Surrogate-model predictions

Compound  Method  Remark  Ideal work of separation [J m-2]
tetragonal K2MgH4(001) grown on tetragonal scandium phosphate (110)  ML-predicted r²SCAN+rVV10  -  0.35
cubic lithium antimonide (110) grown on rhombohedral NaRhO2(0001)  ML-predicted r²SCAN+rVV10  -  0.73
orthorhombic CaAg(010) grown on hexagonal NdGa2(10-11)  ML-predicted r²SCAN+rVV10  -  1.55
I4/mmm TiAl3(001) on P-4m2 InGaSb2(100) [zincblende (110)]  ML-predicted r²SCAN+rVV10  this method failed a lab check: work of separation  1.85
orthorhombic distrontium germanide (001) grown on orthorhombic AlGaN2(010) [wurtzite (10-10)]  ML-predicted r²SCAN+rVV10  -  1.44
Pt(111) on S-ended Ti2SC(0001) (211 MAX structure)  ML-predicted r²SCAN+rVV10  this method has passed no lab check, and failed one on pairs that react  1.88
Fd-3m PrPt2(111) on P63/mmc Re(0001)  ML-predicted r²SCAN+rVV10  -  3.96
CuPd(110)–lanthanum gallate (120) interface  ML-predicted r²SCAN+rVV10  this method failed a lab check: a work of adhesion's change between two substrates  1.37
cubic LaRh2(110) grown on cubic lutetium monosulfide (100)  ML-predicted r²SCAN+rVV10  -  2.69
Pnma PdSi(011) on Fd-3m HfMo2(110)  ML-predicted r²SCAN+rVV10  -  4.07
orthorhombic platinum digermanide (010) grown on fcc silver(110)  ML-predicted r²SCAN+rVV10  -  1.76
tetragonal Nb4N5(001) grown on cubic rubidium chloride (100)  ML-predicted r²SCAN+rVV10  this method failed a lab check: work of separation  0.56